Tb3AuO(211) surface (Pm-3m) | ML-r2SCAN+rVV10 | E_vac − EF: 2.99 eV
GaCoO3 (C2/c) | ML-r2SCAN+U (remark: without LO-TO splitting) | ω_max(Γ): 758 cm-1
SrSn4O9 (P321), native oxygen interstitial (O_i) | ML-r2SCAN with HSE06 band edges (remark: further charges may be stable) | E(0/+) - E_VBM: 1.59 eV
Sn3WO6 (C2/c), interstitial zinc (Zn_i) | an ML model of the study of a defect (r2SCAN+rVV10, against HSE06's band edges) (remark: further charges may be stable) | defect formation enthalpy at mid-gap EF under the growth conditions most favourable to the defect: 1.40 eV
Pna21 MgSiN2(100) on Pn-3m Cu2O(111) | ML-r2SCAN+rVV10 with HSE06 band edges | valence-band edge of the film above that of the substrate: -1.08 eV
ZrTiRu4 (P-6m2) | ML-DFT (r2SCAN) | formation energy from the elements: -0.32 eV/atom
Pt5Ga3/AlN (000-1) contact | ML-DFT (r2SCAN) | γ_int: 1.58 J m-2
SiO2/HfO2 (amorphous, oxide dipole layer with Ag/Al = 75/25) | ML-DFT (r2SCAN) (remark: a learned potential made the glass; this method failed a lab check; the HfO2 is largely crystalline) | Vt shift: -0.799 V